Within ML-r2SCAN+rVV10, TiSi2 (001) (C49 structure) covered by Li (110) (remark: this method failed a lab check) is found to have a W_sep of 1.91 J/m². Fm-3m CoSi2(110) on Pm-3m KMgH3(100) was studied in ML-r2SCAN+rVV10 with HSE06 band edges (remark: this method failed a lab check), where its ΦBn equals 1.79 eV. a-W16As7Sb43Se34 (at.%) was studied in ML-r2SCAN+rVV10 (remark: a learned potential made the glass), where its mass per unit volume equals 6.48 g/cc. tetragonal LiBCl4 (P-42c) was studied in ML-r2SCAN+rVV10, where its effective mass of holes equals 4.1 m₀. orthorhombic Sr2MnO3 (Immm) was studied in ML-r2SCAN+U and HSE06, where its ε(0) equals 20.5. a ZnMgS (Zn content 37.5%)/In0.5625Al0.25Ga0.1875As0.0625P0.9375 heterostructure on AlP0.8125Sb0.1875(001) was studied in ML-HSE06+SOC (remark: this method failed a lab check), where its conduction band offset Ec(In0.5625Al0.25Ga0.1875As0.0625P0.9375) − Ec(Zn0.375Mg0.625S) equals -0.15 eV. HgZnSe2 (I-42d) was studied in ML-DFT (r2SCAN), where its isotopically pure average lattice thermal conductivity at 300 K (r2SCAN, BTE) equals 0.92 W/m-K. Within ML-r2SCAN+rVV10, monoclinic BiMgAuV3 (P2_1/m) is found to have a rigidity modulus of 29.2 GPa. Within ML-hybrid DFT (HSE06), orthorhombic CdC10N2H8Cl2 (Cmmm) is found to have an estimated band gap Eg of 3.25 eV. BaF2 (111) [Fm-3m] on a B (01-12) [R-3m] substrate was studied in ML-r2SCAN+rVV10 with HSE06 band edges, where its valence band offset Ev(BaF2) − Ev(B) equals -5.79 eV. Within ML-DFT (r2SCAN), F4ZnSi3 (Pmmm) is found to have a rigidity modulus of 16.3 GPa. Within ML-DFT (r2SCAN), amorphous SiO2/HfO2 with a mixed-oxide dipole layer (75% P, 25% V) (remark: a learned potential made the glass; this method failed a lab check; the HfO2 is largely crystalline) is found to have a ΔVt of -0.457 V. tetragonal TiAuZn4BeSi (I4_1md) was studied in ML-DFT (r2SCAN), where its rigidity modulus equals 53 GPa. Within ML-r2SCAN+rVV10, orthorhombic C5H8FNO2 (P2_12_12_1) is found to have an incompressibility of 15.3 GPa. A nitrogen-for-oxygen substitution (N_O) in triclinic sodium orthogermanate (P-1) was studied in ML-r2SCAN with HSE06 band edges (remark: further charges may be stable), where its (-/0) acceptor level above the valence band equals 3.22 eV. TiO2 (101) (rutile structure) covered by Os (0001) was studied in ML-r2SCAN+rVV10 with HSE06 band edges, where its ΦBn equals 0.82 eV. Within ML-DFT (r2SCAN), monoclinic KIn(PO4)F (P2/c) is found to have a me* of 0.52 m₀. TiSi2 (010) [Fddd] on top of Ba3GeO (010) [Pnma] was studied in ML-r2SCAN+rVV10 with HSE06 band edges (remark: this method failed a lab check), where its ΦBn equals 0.57 eV. Within ML-DFT (r2SCAN), the W3Ir/HfO2 interface (remark: a learned potential made the glass; this method failed a lab check) is found to have an effective gate work function φm,eff of 4.01 eV. A chromium-for-zinc substitution (Cr_Zn) in tetragonal Zn2GeSiN4 (I-4) was studied in ML-DD-RSH-CAM (remark: further charges may be stable), where its (-/0) acceptor level above the valence band equals 4.16 eV. Nb-terminated Nb2AlC (0001) (211 MAX type) covered by Rh (001) was studied in ML-r2SCAN+rVV10 (remark: this method failed a lab check), where its W_sep equals 6.33 J/m². Within ML-r2SCAN+rVV10, K2SrCaP2 (P-4m2) is found to have an effective mass of holes of 4.2 m₀. Within ML-DFT (r2SCAN), Hf and Th on each other's sites in HfThO4 (P-4m2) (charge: 0) is found to have a formation energy of a close antisite pair of 0.90 eV. Within ML-DFT (r2SCAN), amorphous Hf67Ta20Sc10Ti3 oxide (remark: a learned potential made the glass) is found to have a static relative permittivity εr of 19.5.